Properties predicted by machine learning (not simulated directly):

HfZn2Ge2 (Cmcm) | ML-r2SCAN | E$_{form}$: -0.24 eV/atom
Ga$_{2}$ZnTe$_{3}$S (P1) | ML-HSE06 | high-frequency dielectric constant: 7.75
NaFe21O32 (C2) | ML-HSE06 | high-frequency dielectric constant: 5.27
amorphous Ba$_{19.5}$Al$_{13.8}$B$_{5.8}$Si$_{5.3}$O$_{47.8}$N$_{7.8}$ | ML-r2SCAN (remark: a learned potential made the glass) | zero-frequency dielectric constant: 11.5
Tl$_{2}$FrBrH$_{2}$ (P2$_{1}$/m) | ML-r²SCAN+rVV10 | estimated energy band gap: 2.39 eV
Au$_{2}$BaSiTe$_{4}$ (P2) | ML-DD-RSH-CAM with spin-orbit coupling | estimated energy band gap: 0.99 eV
Mo$_{2}$ZrN$_{2}$ (R$\bar{3}$m), neutral N-site vacancy (V$_\text{N}$), at the N-rich extreme | ML-r2SCAN | defect formation enthalpy ΔH$_{f}$: 2.10 eV
ScPt$_{3}$ (100) [Pm$\bar{3}$m] on Cu$_{2}$CdGeSe$_{4}$ (001) [I$\bar{4}$2m] | ML-r²SCAN+rVV10 (remark: this method failed a lab check) | work of separation: 1.87 J/m2
Ti (0001) on top of SrO (110) | ML-r²SCAN+rVV10 with HSE06 band edges | n-type SBH: 0.53 eV
Rh (Fm-3m), dilute Si solute | ML-r2SCAN | heat of solution with respect to the pure elemental solute: -1.57 eV
gallium-niobium-germanium glass (37 at.% Ga, 29 at.% Nb and 34 at.% Ge) | ML-r²SCAN+rVV10 (remark: a learned potential made the glass) | Young's modulus of elasticity: 109 GPa
NbBaSbO$_{6}$ (P$\bar{3}$1c) | ML-r2SCAN | average electron effective mass: 0.95 m0